Q: What does ML-r2SCAN give for Ho(IO3)3 (space group P21/c, no. 14)?
A: The ε_∞ (r2SCAN) is 3.76.

Task: estimate the ML-r2SCAN result for Ba2CoScPO3 (space group P4/nmm, no. 129).
Answer: estimated band gap 0.00 eV

Q: What does ML-r2SCAN give for the (3 1 0) surface of VCu2Zn (space group P4/m, no. 83)?
A: The surface energy γ is 1.88 J m⁻².

Task: estimate the ML-r2SCAN result for the AuAl2/Si(100) metal-semiconductor junction.
Answer: interfacial energy γ 1.09 J m⁻²

Task: estimate the ML-r²SCAN with HSE06's shift result for amorphous Ni66Si15Ta14Y5 oxide (remark: a learned potential made the glass; this method failed a lab check).
Answer: estimated Tauc gap 4.55 eV

Task: estimate the ML-r²SCAN+rVV10 result for CuAlGeSe4 (space group I-4, no. 82) (remark: without LO-TO splitting).
Answer: maximum zone-center phonon frequency (no LO-TO splitting) 361 1/cm

Q: What does ML-r2SCAN give for KAuTe2 (space group P4/mbm)?
A: The ε_∞ (r2SCAN) is 9.9.

Q: What does ML-r²SCAN with HSE06 band edges give for the VCoSi/AlGaN2(10-10) metal-semiconductor junction (remark: this method failed a lab check)?
A: The electron barrier height is 1.68 eV.

Q: What does ML-r²SCAN+rVV10 give for PbBi30TcSe40S8 (space group P1)?
A: The CBM effective mass is 0.71 m₀.

Q: What does ML-DD-RSH-CAM give for a Te substitutional on I (TeI) in KBa2IO6 (space group R-3, no. 148) (remark: further charges may be stable)?
A: The (0/-1) acceptor level above the valence band is 4.83 eV.

Q: What does ML-r2SCAN give for the (10-10) surface of Cu6GaSn (space group P-6m2, no. 187)?
A: The electron work function is 4.53 eV.

Q: What does ML-r2SCAN give for the (21-31) surface of LaV2O6 (space group P-31m)?
A: The electron work function is 4.71 eV.